Estimates from a network trained on simulations for possibly hypothetical materials:

When amorphous In47Zn30Sn14N9 oxide is calculated with ML-r2SCAN with HSE06's shift (remark: a learned potential made the glass; this method failed a lab check), the predicted Tauc gap is 2.2 eV.
When Ca₂AgAu₄Si₃ [P4̄m2] is calculated with ML-DFT (r2SCAN), the shear modulus is 26 GPa.
We ran ML-r2SCAN with HSE06 band edges on vanadium at the Mg position in AgMgInF₆ [P4₂nm] (under the most favorable growth conditions for the defect) (remark: further charges may be stable) and found that its formation energy with Fermi level in mid gap is 1.6 eV.
We ran ML-r2SCAN+rVV10 with HSE06 band edges on W(110) on MgF2(110) (rutile structure) and found that its electron barrier is 2.9 eV.